Please note that all values here are machine-learned estimates of the indicated method's results, not actual calculations or measurements. Some random noise has been added.

Using ML-estimated r²SCAN+rVV10, we find that the work of separation after relaxation for In(101) in contact with tungsten carbide-type TaN(10-10) across an interface containing oxygen at a coverage of 2/3 ML (remark: this method has passed no lab check, and failed one on pairs that react) is about 1.67 J m⁻².
Note on Cu(111) on corundum-type In<sub>2</sub>O<sub>3</sub>(0001) with 7.6 atoms/nm² of carbon trapped beneath the film (remark: not checked against measurements): work of separation with ML-estimated r²SCAN is 1.2 J m⁻².
Using ML-estimated HSE06, we find that the binding energy (positive if they attract) (between neutral defects) for a Sb–P defect pair (Sb$_{O}$–P$_{In}$) in bixbyite In$_2$O$_3$ is 1.7 eV.
According to ML-estimated HSE06, the E<sub>b</sub> for neutral defects (positive if bound) for the hafnium-cobalt pair (Hf<sub>Si</sub>–Co<sub>Si</sub>) in silicon equals 1.5 eV.
If ML-estimated HSE06 is used for the (Ni_i + C_As) complex in B3 aluminium arsenide, the resulting pair binding energy for neutral defects (> 0 is attractive) is 1.8 eV.
As for the N-Sc pair (N_i–Sc_i) in hexagonal La2O3 (P-3m1), the binding energy E_b for neutral pair from neutral constituents (> 0 is attractive) with ML-estimated HSE06 comes out at 3.86 eV.
For the interfacial work of separation for the Au(001)/NiSi(011) interface after the addition of 1.08 ML of phosphorus (remark: not checked against measurements), the ML-estimated r²SCAN value is 1.0 J m⁻².
If ML-estimated r²SCAN is used for Ta<sub>5</sub>Si<sub>3</sub> on Ge(100) with the arsenic-on-Ge substitution at the interface (remark: an idealized interface), the resulting segregation energy per atom (most stable interface position minus a position inside the semiconductor) is about -1.3 eV.
Within ML-estimated r²SCAN, the relaxed adhesion energy (work per area to split the interface, minimized over which surface keeps the impurity) for the interface between La(111) and Hf-terminated HfB<sub>2</sub>(0001) containing 5.2 atoms/nm² of chromium (remark: not checked against measurements) comes to 2.8 J m⁻².
If ML-estimated r²SCAN is used for the Mo<sub>3</sub>Ge/Ge(100) heterointerface hosting phosphorus occupying one Ge site (remark: an idealized interface), the resulting energy of segregation (dopant at the optimal interface site minus dopant in the semiconductor) is -2.0 eV.
The ML-estimated r²SCAN+rVV10 result for the relaxed work of separation of Ce(111)/Sr-terminated SrHfO<sub>3</sub>(101) with carbon at a coverage of 0.73 ML between film and substrate (remark: this method failed a lab check: a work of adhesion's change between two substrates) is 1.4 J m⁻².
